## tetragonal Y10Ag5Pd4Au6 [P4, tetragonal]
ML-r2SCAN results
product of resistivity and mean free path: 22 ×10⁻¹⁶ Ω m²

## orthorhombic MgW2MoN6 [Cmcm, orthorhombic]
ML-r2SCAN results
product of resistivity and mean free path: 75 ×10⁻¹⁶ Ω m²

## Ba8Pd2Si [Cm]
ML-r2SCAN results
product of resistivity and mean free path: 80 ×10⁻¹⁶ Ω m²

## orthorhombic YScTlGa [Amm2, orthorhombic]
ML-r2SCAN results
product of resistivity and mean free path: 21 ×10⁻¹⁶ Ω m²

## monoclinic La8CuAl2 [C2/m, monoclinic]
ML-r2SCAN results
product of resistivity and mean free path: 27 ×10⁻¹⁶ Ω m²

## orthorhombic Tb2FeCo2 [Immm, orthorhombic]
ML-r2SCAN results
product of resistivity and mean free path: 22 ×10⁻¹⁶ Ω m²

## rhombohedral VPt [R-3m, rhombohedral]
ML-r2SCAN results
product of resistivity and mean free path: 13 ×10⁻¹⁶ Ω m²

## tetragonal Ca2Rh3CuAu4 [P-4m2, tetragonal]
ML-r2SCAN results
product of resistivity and mean free path: 19 ×10⁻¹⁶ Ω m²